Estimates, from a fitted model

For each compound: ML-estimated melting point [K]; ML-estimated atomic volume [Å³]; ML-estimated Young's modulus [GPa]
TiAsCl, 1084, 21, 62
FeSb8Mo3O22, 989, 14.6, 69
EuIn, 1235, 31, 49.2
Na3NdI6, 797, 40, 16.1
HfSeO5, 1398, 14.6, 104
TeIBr, 517, 37, 19.4
As4Br2O5, 543, 19.6, 30.9
Fe1.83Ti1.17O4, 1716, 11.0, 138